Neural-network predictions for possibly hypothetical materials:

Ba8Sb4H2O (I4/mmm), (101) surface, from the bulk band edges by ML-hybrid DFT (HSE06) => ionization energy 2.62 eV
ZrRuTe (F-43m), (100) surface, from the bulk band edges by ML-DFT (r2SCAN) => ionization energy 3.93 eV
calcium cobalt titanium oxide (Ca<sub>2</sub>CoTi<sub>2</sub>O<sub>7</sub>) (P-42<sub>1</sub>m, tetragonal), (110) surface plane, from the bulk band edges by ML-r2SCAN+U => ionization energy 5.05 eV
BeCuNaS<sub>4</sub>Sn(001) (I-4, tetragonal), from the bulk band edges by ML-hybrid DFT (HSE06) => ionization energy 5.41 eV
BrHMnO(100) (Pnma, orthorhombic), from the bulk band edges by ML-r2SCAN+U+rVV10 => ionization energy 6.28 eV
barium gallium nitride (Ba<sub>3</sub>GaN<sub>3</sub>) (P6<sub>3</sub>/m, hexagonal), (10-10) surface plane, from the bulk band edges by ML-DFT (r2SCAN) => ionization energy 2.35 eV
tin oxide (SnO) (Pnma, orthorhombic), (100) surface plane, from the bulk band edges by ML-r2SCAN+rVV10 => ionization energy 4.86 eV
Ti2Fe3As2 (R3m), (0001) surface, from the bulk band edges by ML-r2SCAN+rVV10 => ionization energy 3.91 eV
lutetium palladium oxide (LuPdO<sub>2</sub>) (R-3m, rhombohedral), (01-15) surface plane, from the bulk band edges by ML-DFT (r2SCAN) => ionization energy 4.48 eV
O<sub>8</sub>P<sub>2</sub>PbSr<sub>2</sub>(20-1) (C2/m, monoclinic), from the bulk band edges by ML-DFT (r2SCAN) => ionization energy 5.72 eV
potassium manganese sulfide (K<sub>6</sub>MnS<sub>4</sub>) (P6<sub>3</sub>mc, hexagonal), (10-10) surface plane, from the bulk band edges by ML-hybrid DFT (HSE06) => ionization energy 2.86 eV
copper magnesium fluoride (Cu<sub>2</sub>MgF<sub>6</sub>) (Immm, orthorhombic), (001) surface plane, from the bulk band edges by ML-hybrid DFT (HSE06) => ionization energy 9.57 eV
PtDy6Cu2O8 (Fm-3m), (111) surface, from the bulk band edges by ML-DFT (r2SCAN) (remark: 4f levels left out) => ionization energy 3.86 eV
strontium magnesium gallium arsenide (Sr<sub>2</sub>MgGa<sub>2</sub>As<sub>4</sub>) (C2/m, monoclinic), (20-1) surface plane, from the bulk band edges by ML-hybrid DFT (HSE06) => ionization energy 3.78 eV
cesium platinum phosphide (Cs<sub>2</sub>PtP<sub>2</sub>) (Cmcm, orthorhombic), (112) surface plane, from the bulk band edges by ML-hybrid DFT (HSE06) => ionization energy 2.71 eV
barium magnesium tungsten oxide (Ba<sub>2</sub>MgWO<sub>6</sub>) (Fm-3m, cubic), (111) surface plane, from the bulk band edges by ML-hybrid DFT (HSE06) => ionization energy 4.82 eV
BaHfSe3 (Pbca), (001) surface, from the bulk band edges by ML-hybrid DFT (HSE06) => ionization energy 5.40 eV
Sn2H3I (P-3m1), (10-10) surface, from the bulk band edges by ML-DFT (r2SCAN) => ionization energy 4.76 eV
Ga<sub>2</sub>SSi(110) (I-42d, tetragonal), from the bulk band edges by ML-DFT (r2SCAN) => ionization energy 5.38 eV
Cu<sub>2</sub>MgS<sub>4</sub>Si(001) (I-42m, tetragonal), from the bulk band edges by ML-DFT (r2SCAN) => ionization energy 4.99 eV
AsS2 (C2/m), (31-2) surface, from the bulk band edges by ML-r2SCAN+rVV10 => ionization energy 5.40 eV
bismuth cadmium selenide (BiCdSe<sub>2</sub>) (Pnma, orthorhombic), (100) surface plane, from the bulk band edges by ML-r2SCAN+rVV10 => ionization energy 5.42 eV
Mg<sub>7</sub>N<sub>9</sub>NbSi<sub>2</sub>(10-1) (P2<sub>1</sub>/m, monoclinic), from the bulk band edges by ML-DFT (r2SCAN) => ionization energy 4.08 eV
gallium telluride (Ga<sub>2</sub>Te<sub>5</sub>) (I4/m, tetragonal), (101) surface plane, from the bulk band edges by ML-r2SCAN+rVV10 => ionization energy 5.43 eV
orthorhombic Ca<sub>2</sub>Ge(101), from the bulk band edges by ML-DFT (r2SCAN) => ionization energy 3.07 eV
chromium vanadium tungsten oxide (CrVWO<sub>6</sub>) (P4<sub>2</sub>nm, tetragonal), (110) surface plane, from the bulk band edges by ML-DFT (r2SCAN) => ionization energy 6.11 eV
Rb3Y2PuSe6 (C2/m), (10-1) surface, from the bulk band edges by ML-hybrid DFT (HSE06) => ionization energy 4.65 eV
FeVO4 (Cmcm), (110) surface, from the bulk band edges by ML-DFT (r2SCAN) => ionization energy 9.29 eV
rubidium vanadium fluoride (Rb<sub>2</sub>VF<sub>5</sub>) (P4/mmm, tetragonal), (104) surface plane, from the bulk band edges by ML-hybrid DFT (HSE06) => ionization energy 5.91 eV
Sc2O3 (R-3c), (10-11) surface, from the bulk band edges by ML-DFT (r2SCAN) => ionization energy 6.75 eV
UBa2CsS5 (Immm), (100) surface plane, from the bulk band edges by ML-hybrid DFT (HSE06) => ionization energy 4.77 eV
Hf3O3N2 (Cmcm), (010) surface, from the bulk band edges by ML-DFT (r2SCAN) => ionization energy 6.47 eV